Within ML-r2SCAN, crystalline Al3ZrN4 on a-HfO2 (remark: a learned potential made the glass; this method failed a lab check) is found to have a gate electrode EWF of 3.5 eV.
P in hcp Co at 600 K was studied in ML-r2SCAN, where its free energy of grain boundary segregation equals -0.8 eV.